Machine-learning estimates for known or invented materials (not calculations):

Calculations on Al₃FeTe₅Rh₆ (P6̄2m) with ML-r²SCAN+rVV10 (remark: without LO-TO splitting) yield a highest-frequency Γ mode without LO–TO splitting of 325 cm-1. Calculations on Mn₃P₂O₈ (Pnn2) with ML-r²SCAN+U yield a ΔE_f of -2.45 eV atom⁻¹. Calculations on AgHf₄S₈ (F4̄3m) with ML-r²SCAN+rVV10 yield an estimated bandgap energy of 0.00 eV. With ML-HSE06+D3, we obtain for SnSi (F4̄3m) an optical permittivity ε_opt of 13.4. With ML-r²SCAN+U, we obtain for Ca3Rh2Se2O4 (R-3c) (remark: without LO-TO splitting) a highest-frequency Γ mode without LO–TO splitting of 603 cm-1. With ML-r²SCAN+rVV10, we obtain for Na₃TaO₄ (C2/m) an effective hole mass of 6.1 m0. With ML-r²SCAN with hybrid band edges, we obtain for amorphous Al0.5Ge0.5O1.27N0.32 on GaAs (remark: a learned potential made the glass; this method failed a lab check) a CBO (barrier for electrons) of 1.13 eV. With ML-r²SCAN, we obtain for Sc₄Pd₃Ga (Amm2) an estimated bandgap energy of 0.00 eV. Calculations on Ga₄Ge₃SiTe₄ (P3) with ML-HSE yield an estimated bandgap energy of 1.04 eV. With ML-r²SCAN, we obtain for Hg₂LaW₂O₈(AsO₄) (I4₁/a) a m_e* of 0.74 m0. With ML-HSE, we obtain for Mg₄Te₃Se (P4̄3m) an estimated bandgap energy of 3.07 eV. Calculations on Zn₃Pt₄In (P4/mmm) with ML-r²SCAN yield an estimated bandgap energy of 0.00 eV. Calculations on Rb3FrW2O8 (C2) with ML-r²SCAN yield an estimated bandgap energy of 5.03 eV. Calculations on the (01-12) surface of ZnWF6 (R-3) (from the bulk band edges) with ML-HSE yield an ionisation energy of 7.22 eV. With ML-r²SCAN, we obtain for ScNi₃Zn₂ (Pbcn) a ΔE_f of -0.36 eV atom⁻¹. With ML-r²SCAN, we obtain for a Rb₃SbOSeS₂(102̄) slab (P2₁/c) a surface energy per unit area of 0.19 J/m2.